Estimates from a network trained on simulations for possibly hypothetical materials

ML-r2SCAN+rVV10 with HSE06 band edges run on Im-3m Ta(110) on C2/c PrVO4(010) (remark: this method failed a lab check; 4f levels left out) finished: electron Schottky barrier = 0.5 eV
ML-r2SCAN+rVV10 with HSE06 band edges run on Fm-3m Al(100) deposited on P-3m1 CaMg₂As₂(10-11) (remark: this method failed a lab check) finished: electron Schottky barrier = 1.1 eV
ML-r2SCAN+rVV10 with HSE06 band edges run on P6/mmm ThIr₅(11-21) deposited on C2/m CuNbO₃(110) (remark: this method failed a lab check) finished: electron Schottky barrier = 0.6 eV
ML-r2SCAN+rVV10 with HSE06 band edges run on Fd-3m ScNi₂(110) deposited on Pm-3m KTaO₃(100) (remark: this method failed a lab check) finished: electron Schottky barrier = -0.1 eV
ML-r2SCAN+rVV10 with HSE06 band edges run on Imma BaAg₂(011) deposited on F-43m InAs(110) (remark: this method failed a lab check) finished: electron Schottky barrier = -0.3 eV
ML-r2SCAN+rVV10 with HSE06 band edges run on Fm-3m Rh(111) on Fm-3m NiO(100) (remark: this method failed a lab check) finished: electron Schottky barrier = 2.7 eV
ML-r2SCAN+rVV10 with HSE06 band edges run on Pmmn Cu₃Al(021) deposited on Fddd Ag₂SO₄(001) (remark: this method failed a lab check) finished: electron Schottky barrier = 1.1 eV
ML-r2SCAN+rVV10 with HSE06 band edges run on P6₃/mmc Co(10-11) deposited on Fm-3m GeTe(100) (remark: this method failed a lab check) finished: electron Schottky barrier = 0.3 eV
ML-r2SCAN+rVV10 with HSE06 band edges run on Pm-3m RuAl(110) on Pnnm FeSe2(001) (remark: this method failed a lab check) finished: electron Schottky barrier = 1.1 eV
ML-r2SCAN+rVV10 with HSE06 band edges run on P-6m2 LiPd(0001) deposited on P6₃mc AlN(11-20) (remark: this method failed a lab check) finished: electron Schottky barrier = 2.9 eV
ML-r2SCAN+rVV10 with HSE06 band edges run on Fm-3m Ni(100) deposited on P6₃/mmc Mg₃BN₃(10-10) (remark: this method failed a lab check) finished: electron Schottky barrier = 1.2 eV
ML-r2SCAN+rVV10 with HSE06 band edges run on Fm-3m Rh(111) deposited on Fm-3m Ar(100) (remark: this method failed a lab check) finished: electron Schottky barrier = 4.0 eV